B4C(010) [Cm] with a PtAl(100) [P2_13] overlayer by ML-r²SCAN+rVV10 (remark: this method failed a lab check) → work of separation 3.2 J/m²
amorphous Si0.66Al0.27Sr0.07O1.79 by an ML model of a learned potential → density 2.5 g/cm³
LaRh2 contact to Si(001), with Ge segregated at the interface by ML-r²SCAN with HSE06 band edges (remark: this method failed a lab check) → electron barrier 0.5 eV
Sb2AlSO6 in P2_1/c, (001) surface, from the bulk band edges by ML-r²SCAN+U → ionization potential 5.9 eV